Surrogate-model predictions

Within surrogate r2SCAN+rVV10, Pm-3n Cr3Si(100) on Fm-3m CdF2(111) (remark: this method failed a lab check: work of separation) is found to have a work of separation of 1.59 J/m².

an orthorhombic Cu3Sn (001)/cubic nickel disilicide (111) junction was studied in surrogate r2SCAN+rVV10, where its work of separation equals 1.61 J/m².

Within surrogate r2SCAN+rVV10, an orthorhombic ruthenium diboride (100)/hexagonal nickel nitride (11-21) junction is found to have a work of separation of 4.04 J/m².

Within surrogate r2SCAN+rVV10, a cubic LaRu2 (100)/cubic LaPt2 (100) junction is found to have a work of separation of 3.75 J/m².

Within surrogate r2SCAN+rVV10, the strontium (001)–C49-structured zirconium disilicide (001) interface (remark: this method has passed no lab check, and failed one on pairs that react) is found to have a work of separation of 1.52 J/m².

P63/mmc Ti2InN(0001) on P3121 GeO2(10-10) was studied in surrogate r2SCAN+rVV10 (remark: this method failed a lab check: work of separation), where its work of separation equals 4.47 J/m².

an orthorhombic nickel monoboride (010)/cubic NiMnSb (111) junction was studied in surrogate r2SCAN+rVV10, where its work of separation equals 3.15 J/m².

a hexagonal titanium diboride (10-12)/orthorhombic arsenic pentoxide (100) junction was studied in surrogate r2SCAN+rVV10 (remark: this method failed a lab check: work of separation), where its work of separation equals 5.33 J/m².

Within surrogate r2SCAN+rVV10, P21/m MoTe2(001) on P6/mmm SrPd5(10-10) is found to have a work of separation of 1.44 J/m².

Within surrogate r2SCAN+rVV10, a tetragonal ditungsten boride (001)/orthorhombic Bi2MoO6 (110) junction (remark: this method failed a lab check: work of separation) is found to have a work of separation of 2.56 J/m².

Within surrogate r2SCAN+rVV10, a cubic lead (100)/orthorhombic ditungsten carbide (111) junction is found to have a work of separation of 2.32 J/m².

a cubic iron (100)/cubic TiIr3 (111) junction was studied in surrogate r2SCAN+rVV10, where its work of separation equals 4.61 J/m².

a cubic iron (100)/tetragonal copper gallium sulfide (110) junction was studied in surrogate r2SCAN+rVV10 (remark: this method failed a lab check: work of separation), where its work of separation equals 1.91 J/m².

the palladium (001)–berlinite-structured gallium phosphate (01−12) interface was studied in surrogate r2SCAN+rVV10 (remark: this method failed a lab check: a work of adhesion's change between two substrates), where its work of separation equals 0.98 J/m².

Within surrogate r2SCAN+rVV10, I-42d ZnSiAs2(100) on Ibam SiS2(010) is found to have a work of separation of 0.23 J/m².

a cubic LaNi2 (100)/orthorhombic Y3TaO7 (010) junction was studied in surrogate r2SCAN+rVV10 (remark: this method failed a lab check: work of separation), where its work of separation equals 2.19 J/m².

Within surrogate r2SCAN+rVV10, Pnma NiGe(001) on Pm-3m SrHg(100) is found to have a work of separation of 2 J/m².

Within surrogate r2SCAN+rVV10, a tetragonal platinum manganese (110)/rhombohedral alumina (0001) junction (remark: this method failed a lab check: work of separation) is found to have a work of separation of 1.7 J/m².

a cubic holmium monotelluride (100)/hexagonal magnesium (10-10) junction was studied in surrogate r2SCAN+rVV10, where its work of separation equals 0.97 J/m².

Within surrogate r2SCAN+rVV10, a cubic PtIn2 (111)/hexagonal Al5C3N (0001) junction (remark: this method failed a lab check: work of separation) is found to have a work of separation of 0.68 J/m².

a cubic MgCu2 (100)/orthorhombic BiGaO3 (100) junction was studied in surrogate r2SCAN+rVV10 (remark: this method failed a lab check: work of separation), where its work of separation equals 1.84 J/m².

P6/mmm YB2(10-11) on P-3m1 BaMg2Sb2(10-11) was studied in surrogate r2SCAN+rVV10 (remark: this method failed a lab check: work of separation), where its work of separation equals 1.09 J/m².

Within surrogate r2SCAN+rVV10, a cubic copper (100)/rhombohedral lithium cobalt oxide (10-14) junction (remark: this method failed a lab check: work of separation) is found to have a work of separation of 1.6 J/m².

Pm-3n V3Ge(111) on Fm-3m CaF2(111) was studied in surrogate r2SCAN+rVV10 (remark: this method failed a lab check: work of separation), where its work of separation equals 1.52 J/m².

Within surrogate r2SCAN+rVV10, the cerium (001)–carbon (0001) (graphite type) interface (remark: this method failed its lab check) is found to have a work of separation of 0.84 J/m².

Within surrogate r2SCAN+rVV10, a tetragonal VNi3 (101)/tetragonal MnPd (001) junction is found to have a work of separation of 4.44 J/m².

a hexagonal niobium diboride (0001)/hexagonal titanium aluminum carbide 312 (0001) junction was studied in surrogate r2SCAN+rVV10, where its work of separation equals 7.42 J/m².

Within surrogate r2SCAN+rVV10, a cubic silver (110)/cubic iron(II,III) oxide (110) junction is found to have a work of separation of 1.29 J/m².

a cubic calcium sulfide (100)/trigonal praseodymium oxysulfide (01-11) junction was studied in surrogate r2SCAN+rVV10, where its work of separation equals 0.83 J/m².

a tetragonal NbRu (111)/hexagonal niobium diboride (10-11) junction was studied in surrogate r2SCAN+rVV10, where its work of separation equals 4.24 J/m².

the barium (110)–hafnium oxide (111) (baddeleyite type) interface was studied in surrogate r2SCAN+rVV10 (remark: this method failed a lab check: a work of adhesion's change between two substrates), where its work of separation equals 0.89 J/m².

Pnnm RuSb2(110) on R-3m RbHoSe2(10-14) was studied in surrogate r2SCAN+rVV10, where its work of separation equals 0.48 J/m².